Approximate values from a learned model for possibly hypothetical materials (not simulated directly).

Crystal & Space group & Case & Theory & Remark & Result \\
\hline
LiSrP & #194 & (10$\bar{1}$0) slab & ML-r²SCAN & - & ionization potential (IP) 3.22 eV \\
Zn$_{2}$TeS & #156 & Li-for-Zn substitution & ML-r²SCAN+rVV10 with HSE06 band edges & further charges may be stable & (0/−) thermodynamic transition level above the valence band edge 0.06 eV \\